Estimated by a model fitted to DFT

When a F-for-O substitution adjacent to a Zn-for-Hf substitution in ordered Hf0.5Zr0.5O2 (Pc, no. 7) (chemically ordered alloy) is calculated with ML-estimated HSE06 hybrid DFT, the pairing energy (F_O⁺ + Zn_Hf⁻ -> (F_O–Zn_Hf)⁰, positive means attraction) is 0.59 eV.
When B on Si's site next to Mo on Hf's site in HfSiO4 (I41/amd) is calculated with ML-estimated HSE06 hybrid DFT (remark: shallow levels aren't counted), the charge-state transition level (2+/+) referenced to the VBM is 0.24 eV.
When Al on Si's site next to interstitial Be in α-quartz SiO2 (P3221) is calculated with ML-predicted HSE06 hybrid DFT, the pairing energy (Al_Si⁻ + Be_i²⁺ -> (Al_Si–Be_i)⁺, positive means attraction) is 2.89 eV.
When a Be-for-Al substitution adjacent to a Sn-for-Al substitution in AlN (aluminum nitride) is calculated with ML-HSE06 hybrid DFT (remark: shallow levels aren't counted), the charge-state transition level (+/0) referenced to the VBM is 0.46 eV.
We ran surrogate HSE06 hybrid DFT on Ba_i migration in bixbyite yttria (Ia-3, no. 206) (+2 charge state) and found that its migration barrier is 1.78 eV.
When Ti-vacancy-assisted migration of Ti-site Ba in anatase titanium dioxide (I41/amd, no. 141) (-6 charge state) is calculated with ML-predicted r2SCAN meta-GGA, the migration barrier is 2.25 eV.
We ran surrogate HSE06 hybrid DFT on an Ag-for-Sr substitution adjacent to a Zr-for-Ti substitution in antiferrodistortive STO (remark: shallow levels aren't counted) and found that its charge-state transition level (0/-) under the CBM is 2.72 eV.
When Sb migration by the interstitial mechanism in GeO2 (P42/mnm) (rutile, charge -1) is calculated with ML-predicted HSE06 hybrid DFT, the migration barrier is 0.97 eV.
When Lu on B's site next to interstitial Cl in h-BN (P63/mmc) is calculated with estimated HSE06 hybrid DFT (remark: shallow levels aren't counted), the charge-state transition level (+/-) under the CBM is 2.2 eV.
When B migration by the interstitial mechanism in InGaZnO4 (P2/m) (ordered crystalline, charge +1) is calculated with ML-estimated HSE06 hybrid DFT, the migration barrier is 1.36 eV.
When a native Ga interstitial adjacent to a native O interstitial in beta-gallium(III) oxide (C2/m, no. 12) is calculated with ML-estimated HSE06 hybrid DFT, the pairing energy (neutral pair from neutral constituents, positive means attraction) is 4.15 eV.
We ran estimated r2SCAN meta-GGA on Ta_i migration in GaN (gallium nitride) (neutral) and found that its migration barrier is 1.3 eV.
When Si-vacancy-assisted migration of Si-site O in 4H-silicon carbide (P63mc, no. 186) (+2 charge state) is calculated with ML-r2SCAN meta-GGA, the migration barrier is 7.15 eV.
When Sc_i migration in cuprite copper(I) oxide (Pn-3m, no. 224) (+1 charge state) is calculated with surrogate r2SCAN meta-GGA, the migration barrier is 0.7 eV.
When interstitial Mn adjacent to interstitial N in alpha-aluminum oxide (R-3c, no. 167) is calculated with estimated HSE06 hybrid DFT (remark: shallow levels aren't counted), the charge-state transition level (2+/+) under the CBM is 5.25 eV.
We ran surrogate HSE06 hybrid DFT on a B-for-Si substitution adjacent to interstitial K in beta-silicon nitride (P63/m, no. 176) and found that its pairing energy (neutral pair from neutral constituents, positive means attraction) is 5.67 eV.
When a C-for-O substitution adjacent to a Li-for-Hf substitution in m-hafnia is calculated with ML-HSE06 hybrid DFT, the pairing energy (EF at the CBM, positive means attraction) is -1.92 eV.
We ran ML-predicted HSE06 hybrid DFT on a Si-for-Ca substitution adjacent to a native F interstitial in cubic calcium fluoride (remark: shallow levels aren't counted) and found that its charge-state transition level (+/-) under the CBM is 2.48 eV.
We ran ML-HSE06 hybrid DFT on Ga on Mg's site next to interstitial K in MgO (Fm-3m) and found that its pairing energy (Ga_Mg⁺ + K_i⁺ -> (Ga_Mg–K_i)²⁺, positive means attraction) is -0.29 eV.
We ran ML-estimated HSE06 hybrid DFT on the Cl–vacancy pair in diamond (carbon) (remark: shallow levels aren't counted) and found that its charge-state transition level (+/0) referenced to the VBM is 2.67 eV.
When Br on O's site next to interstitial Cu in bixbyite In2O3 (Ia-3) is calculated with ML-estimated HSE06 hybrid DFT, the pairing energy (Br_O⁺ + Cu_i²⁺ -> (Br_O–Cu_i)³⁺, positive means attraction) is -0.59 eV.
When F on S's site next to Te on S's site in 2H-MoS2 (P63/mmc) is calculated with surrogate HSE06 hybrid DFT (remark: shallow levels aren't counted), the charge-state transition level (+/0) referenced to the VBM is 0.51 eV.
We ran ML-predicted HSE06 hybrid DFT on a Sr-for-W substitution adjacent to interstitial N in 2H-tungsten diselenide (remark: shallow levels aren't counted) and found that its charge-state transition level (+/0) referenced to the VBM is 0.23 eV.
We ran surrogate HSE06 hybrid DFT on substitutional Au adjacent to substitutional Cd in Si (silicon) and found that its pairing energy (neutral pair from neutral constituents, positive means attraction) is 1.67 eV.